# A fitted model's guesses for real and hypothetical materials

With ML-r²SCAN+rVV10 with HSE06 band edges, we obtain for a film of Cu(100) [Fm-3m] on LuNiSb(110) [F-43m] (remark: this method failed a lab check) an n-type barrier height of 0.2 eV.
Calculations on a film of NbN(100) [Fm-3m] on BaSrTi2O6(100) [I4mm] [perovskite (110)] with ML-r²SCAN+rVV10 with HSE06 band edges (remark: this method failed a lab check) yield an n-type barrier height of 0.1 eV.
Calculations on Fm-3m Ni(100) on Fd-3m Ge(100), fit 3 with ML-r²SCAN+rVV10 with HSE06 band edges (remark: this method failed a lab check) yield an n-type barrier height of 0.6 eV.
With ML-r²SCAN+rVV10 with HSE06 band edges, we obtain for a film of Sb(01-15) [R-3m] on RbCl(100) [Fm-3m] (remark: this method failed a lab check) an n-type barrier height of 3.3 eV.